Predictions of a model fitted to DFT (not calculations):

When hexagonal MoS2(0001) deposited on orthorhombic ScAlN2(010) [wurtzite (10-10)], coincidence cell 2 is calculated with ML-r2SCAN+rVV10 (remark: this method failed a lab check), the work of separation per unit area is 0.72 J/m². When cubic NdB6(111) deposited on rhombohedral YOF(0001) is calculated with ML-r2SCAN+rVV10 (remark: this method failed a lab check), the work of separation per unit area is 0.47 J/m². We ran ML-r2SCAN+rVV10 on cubic Ge(110) deposited on rhombohedral KNdTe2(10-14) (remark: this method failed a lab check) and found that its work of separation per unit area is 0.60 J/m². When I41/amd Mo2N(001) on Fm-3m CdF2(111) is calculated with ML-r2SCAN+rVV10 (remark: this method failed a lab check), the work of separation per unit area is 1.45 J/m². We ran ML-r2SCAN+rVV10 on cubic ScPtSb(110) deposited on hexagonal Na3As(0001) (remark: this method failed a lab check) and found that its work of separation per unit area is 0.90 J/m². We ran ML-r2SCAN+rVV10 on antifluorite Na2Te(110) deposited on tetragonal Bi2O2Se(103) (remark: this method failed a lab check) and found that its work of separation per unit area is 0.64 J/m². When C49 ZrSi2(021) deposited on orthorhombic AlGaN2(010) [wurtzite (10-10)] is calculated with ML-r2SCAN+rVV10 (remark: this method failed a lab check), the work of separation per unit area is 2.12 J/m². When cubic ZrO2(110) deposited on trigonal La2O3(0001) is calculated with ML-r2SCAN+rVV10 (remark: this method failed a lab check), the work of separation per unit area is 1.95 J/m². When α-Pa(101) deposited on cubic TaN(100) is calculated with ML-r2SCAN+rVV10 (remark: this method failed a lab check), the work of separation per unit area is 3.29 J/m². We ran ML-r2SCAN+rVV10 on Fm-3m YH2(110) on P4/nmm CaHCl(001) (remark: this method failed a lab check) and found that its work of separation per unit area is 0.37 J/m². When bcc Nb(110) deposited on cubic BaO(100) is calculated with ML-r2SCAN+rVV10 (remark: this method failed a lab check), the work of separation per unit area is 1.26 J/m². When trigonal TiSe2(0001) deposited on tetragonal LuVO4(100) is calculated with ML-r2SCAN+rVV10 (remark: this method failed a lab check), the work of separation per unit area is 0.33 J/m². We ran ML-r2SCAN+rVV10 on oP10-CrB4(101) deposited on tetragonal AgInS2(110) (remark: this method failed a lab check) and found that its work of separation per unit area is 1.36 J/m². When Fm-3m ScN(100) on I-42d ZnSnAs2(110) is calculated with ML-r2SCAN+rVV10 (remark: this method failed a lab check), the work of separation per unit area is 0.66 J/m². When SiO2(001) (P43212) deposited on TiO2(112) (I41/amd), coincidence cell 2 is calculated with ML-r2SCAN+rVV10 (remark: this method failed a lab check), the work of separation per unit area is 2.41 J/m². We ran ML-r2SCAN+rVV10 on tetragonal AgInSe2(101) deposited on monoclinic Bi2O3(010) (remark: this method failed a lab check) and found that its work of separation per unit area is 0.51 J/m². We ran ML-r2SCAN+rVV10 on P-3m1 Sb2Te(0001) on P-3m1 HfTe2(0001) (remark: this method failed a lab check) and found that its work of separation per unit area is 0.30 J/m². When rhombohedral BaTiO3(11-20) deposited on tetragonal WO3(001) is calculated with ML-r2SCAN+rVV10 (remark: this method failed a lab check), the work of separation per unit area is 0.97 J/m². When tetragonal Ta5Ge3(101) deposited on tetragonal Sr3SiO5(110) is calculated with ML-r2SCAN+rVV10 (remark: this method failed a lab check), the work of separation per unit area is 1.69 J/m². We ran ML-r2SCAN+rVV10 on hexagonal La10Si8O3(10-10) deposited on tetragonal HgI2(001) (remark: this method failed a lab check) and found that its work of separation per unit area is 1.45 J/m². When rhombohedral Ba2BiSbO6(11-20) deposited on spinel ZnAl2S4(110) is calculated with ML-r2SCAN+rVV10 (remark: this method failed a lab check), the work of separation per unit area is 1.06 J/m². We ran ML-r2SCAN+rVV10 on tetragonal V5Si3(110) deposited on hexagonal Ti2AlC(0001) (remark: this method failed a lab check) and found that its work of separation per unit area is 4.43 J/m². We ran ML-r2SCAN+rVV10 on tetragonal ZnCN2(110) deposited on fergusonite PrNbO4(22-1) (remark: this method failed a lab check) and found that its work of separation per unit area is 1.04 J/m². We ran ML-r2SCAN+rVV10 on foordite SnNb2O6(100) deposited on trigonal HfS2(0001) (remark: this method failed a lab check) and found that its work of separation per unit area is 0.23 J/m². When cubic SrS(100) deposited on tetragonal AgGaSe2(101) is calculated with ML-r2SCAN+rVV10 (remark: this method failed a lab check), the work of separation per unit area is 0.46 J/m². When monoclinic AlGa3N4(010) [wurtzite (11-20)] deposited on tetragonal Ta3B2(110) is calculated with ML-r2SCAN+rVV10 (remark: this method failed a lab check), the work of separation per unit area is 3.60 J/m². We ran ML-r2SCAN+rVV10 on hexagonal GaN(11-20) deposited on orthorhombic Ta3N5(001) (remark: this method failed a lab check) and found that its work of separation per unit area is 1.90 J/m². When rock-salt NaI(100) deposited on rhombohedral Bi2Te2Se(0001) is calculated with ML-r2SCAN+rVV10 (remark: this method failed a lab check), the work of separation per unit area is 0.22 J/m². We ran ML-r2SCAN+rVV10 on trigonal ZrTe2(0001) deposited on rock-salt MgO(100) (remark: this method failed a lab check) and found that its work of separation per unit area is 0.35 J/m². When rhombohedral KPrTe2(10-14) deposited on hexagonal CuScO2(11-22), coincidence cell 4 is calculated with ML-r2SCAN+rVV10 (remark: this method failed a lab check), the work of separation per unit area is 1.01 J/m². When Pm-3m SrHg(100) on Fm-3m LuS(100) is calculated with ML-r2SCAN+rVV10 (remark: this method failed a lab check), the work of separation per unit area is 1.15 J/m². When δ-NbN(100) deposited on fcc Al(110) is calculated with ML-r2SCAN+rVV10 (remark: this method failed a lab check), the work of separation per unit area is 1.68 J/m².